Values estimated by a neural network for materials that may not exist:

[ML-r2SCAN] In4ScCa2B4C4 [No. 187]: formation enthalpy = -0.48 eV atom⁻¹
[ML-r2SCAN with HSE06 band edges] YPt3 on top of O-terminated diamond(100) (remark: this method failed a lab check): barrier height Φ_Bn = 3.81 eV
[ML-HSE06] ZnDyCsSe3 [No. 63], (001) surface plane, from the bulk band edges (remark: 4f levels left out): valence band maximum below the vacuum level = 5.24 eV
[ML-r2SCAN+rVV10] VNaS2 [No. 160], (11-20) surface plane: valence band maximum below the vacuum level = 4.17 eV